| Formula | Space group | Case | Method | Formation energy of a close antisite pair [eV] |
|---|---|---|---|---|
| Nd3Au6Sn5 | Pmmn | Nd and Au on each other's sites, charge: 0 | ML-DFT-r2SCAN | 2.48 |